{"formula": "Ca₅P₂OSe", "sg": "Cmc2₁, #36", "xc": "ML-r2SCAN+rVV10 shifted to the HSE06 gap", "direct absorption at 589 nm [per μm]": 1.0}
{"formula": "Rb₃ScSb₂O₆", "sg": "P3̄m1, #164", "xc": "ML-r2SCAN shifted to the HSE06 gap", "direct absorption at 589 nm [per μm]": 0.0}
{"formula": "C₆H₈Fe₂I₂N₂", "sg": "P1̄, #2", "xc": "ML-r2SCAN+rVV10 shifted to the HSE06 gap", "direct absorption at 589 nm [per μm]": 0.0}
{"formula": "Cs₂PPbAu", "sg": "I4mm, #107", "xc": "ML-r2SCAN shifted to the HSE06 gap", "direct absorption at 589 nm [per μm]": 21.1}
{"formula": "In₄HCl₃F₈", "sg": "P23, #195", "xc": "ML-r2SCAN+rVV10 shifted to the HSE06 gap", "direct absorption at 589 nm [per μm]": 0.0}
{"formula": "Rb3Ag2Br2Cl3", "sg": "C2/c", "xc": "ML-r2SCAN+rVV10 shifted to the HSE06 gap", "direct absorption at 589 nm [per μm]": 0.0}
{"formula": "GaPaN2Te", "sg": "I4mm", "xc": "ML-r2SCAN shifted to the HSE06 gap", "direct absorption at 589 nm [per μm]": 6.1}
{"formula": "C₁₉H₁₆BrPb", "sg": "C2, #5", "xc": "ML-r2SCAN+rVV10 shifted to the HSE06 gap", "direct absorption at 589 nm [per μm]": 0.0}
{"formula": "Be₁₆H₂₁BrO", "sg": "P2₁, #4", "xc": "ML-r2SCAN+rVV10 shifted to the HSE06 gap", "direct absorption at 589 nm [per μm]": 0.0}
{"formula": "SrLi4Cr3Si7O21", "sg": "P21", "xc": "ML-r2SCAN+U shifted to the HSE06 gap", "direct absorption at 589 nm [per μm]": 0.0}
{"formula": "Mg₃Ni₅O₈", "sg": "R32, #155", "xc": "ML-r2SCAN+U shifted to the HSE06 gap", "direct absorption at 589 nm [per μm]": 0.0}
{"formula": "Tl₂Ge₂S₃", "sg": "C2/c, #15", "xc": "ML-r2SCAN+rVV10 shifted to the HSE06 gap", "direct absorption at 589 nm [per μm]": 2.3}
{"formula": "CuCeAt6", "sg": "C2", "xc": "ML-r2SCAN+rVV10 shifted to the HSE06 gap", "direct absorption at 589 nm [per μm]": 23.0}
{"formula": "Cs₄SnS₄", "sg": "P4̄2₁c, #114", "xc": "ML-r2SCAN shifted to the HSE06 gap", "direct absorption at 589 nm [per μm]": 0.0}
{"formula": "Li₄HgAs₂", "sg": "R3̄m, #166", "xc": "ML-r2SCAN+rVV10 shifted to the HSE06 gap", "direct absorption at 589 nm [per μm]": 1.1}
{"formula": "Ca₅YWO₇F₅", "sg": "P1, #1", "xc": "ML-r2SCAN+rVV10 shifted to the HSE06 gap", "direct absorption at 589 nm [per μm]": 0.0}